These calculated values have been blurred a little, so none is exact

bixbyite In2O3 [Ia-3], nearest-neighbor pair of interstitial fluorine and a C_O substitution by approximate HSE06 (remark: C_O–F_i(+2) can rearrange into a lower defect; at or just beyond a band edge in HSE06) -> transition level below conduction band (+2/0) -0.67 eV
Hf0.5Zr0.5O2 in hafnia's polar orthorhombic form, with Hf and Zr in alternate (001) planes, Sc on Hf's site next to Y on Hf's site by approximate HSE06 -> binding energy associated with Sc_Hf(-1) + Y_Hf(-1) → Sc_Hf–Y_Hf(-2) 0.06 eV
4H-SiC [P63mc], B_C-Be_Si complex by approximate HSE06 (remark: B_C–Be_Si can rearrange into a lower defect) -> E_C − ε(-2/-3) 0.38 eV
germanium, substitutional Sn on the Ge site adjacent to one Sn atom in place of a host Ge atom by approximate HSE06 -> neutral-state association energy 0.12 eV
α-quartz SiO2, interstitial Cu with the C_Si substitutional defect as its nearest neighbour by approximate HSE06 (remark: the host may rearrange around C_Si–Cu_i(-1); C_Si–Cu_i can rearrange into a lower defect; the host may rearrange around Cu_i(-1)) -> fixed-charge binding energy for C_Si(0) + Cu_i(-1) → C_Si–Cu_i(-1) 1.55 eV
YOF [R-3m], migration of interstitial He, rhombohedral, charge 0 by approximate HSE06 -> migration barrier (within the (0 0 1) plane) 1.42 eV
θ-Al2O3 [C2/m], first-neighbour pair formed by interstitial H and the F-on-O substitution by approximate HSE06 -> transition level above valence band (0/-2) 6.62 eV
Y2O3 [Ia-3], Cl substituting O and migrating via a O vacancy in the +1 charge state, bixbyite by approximate r2SCAN (remark: At the highest saddle the closed shell isn't the lowest electronic state; If the spin changes on the way, to 2 unpaired electrons, the barrier in r2SCAN could be as low as 2.29 eV) -> migration barrier (in all three dimensions) 2.66 eV
wurtzite AlN, one Li atom in place of a host Al atom adjacent to Ge on the Al sublattice by approximate HSE06 (remark: at or just beyond a band edge in HSE06) -> -1/-3 charge-state transition energy above the VBM 5.56 eV
rutile SnO2 [P42/mnm], nearest-neighbor pair of a V_Sn vacancy and tantalum at a tin site by approximate HSE06 (remark: Ta_Sn–v_Sn(+1) can rearrange into a lower defect; the host may rearrange around Ta_Sn–v_Sn(+1); the host may rearrange around Ta_Sn–v_Sn(0); Ta_Sn–v_Sn can rearrange into a lower defect) -> transition level below conduction band (+1/0) 1.46 eV
tetragonal SrTiO3, interstitial Au in the +3 charge state by approximate r2SCAN (remark: r2SCAN's barrier changed by -0.31 eV from the smaller supercell to the larger, so it may not be converged in the cell's size) -> migration barrier (in all three dimensions) 3.09 eV
zinc-blende BAs, B-site Sc with an adjacent B vacancy carrying total charge -3 by approximate r2SCAN -> kinetic barrier to long-range diffusion (in all three dimensions) 3.51 eV
zinc-blende GaAs [F-43m], Ga on As's site next to interstitial H by approximate HSE06 -> binding energy of the pair in charge state +1 0.99 eV
bulk 2H-WS2, nearest-neighbour pair of Cl at a site normally held by S and the W monovacancy by approximate HSE06 -> binding energy evaluated at mid-gap 2.24 eV
bixbyite Sc2O3, N on O's site next to Si on Sc's site by approximate HSE06 -> depth of the +1/0 level below the CBM 3.62 eV
diamond cubic Si [Fd-3m], C on Si's site next to interstitial F by approximate HSE06 -> transition level above valence band (+1/-1) 1.2 eV